Machine-learning estimates, not calculations

compound & case & method & binding energy of the complex formed via Mn_Zr(0) + v_O(+2) → Mn_Zr–v_O(+2) [eV] \\
\hline
baddeleyite (ZrO2) & V_O defect and the Mn-on-Zr substitution side by side & ML-HSE06 & 0.42 \\